Output of a DFT surrogate for known or invented materials (not calculations):

crystal  symmetry  system  theory  remark  result
GdNiSb$_{2}$  #129  Gd_Sb + Sb_Gd antisite pair, charge: 0  ML-r2SCAN  -  energy to exchange two nearby atoms 2.77 eV
NaGeB3  Pnnm  Al on Ge's site, in the growth that favours it most  ML-r²SCAN with HSE06 band edges  further charges may be stable  formation energy with Fermi level in mid gap 1.06 eV